Estimates for ideal, clean interfaces

{"formula": "PbBr2 (001) on top of K2SiF6 (111)", "xc": "ML-predicted r²SCAN+rVV10", "interface separation energy [J m⁻²]": 0.18}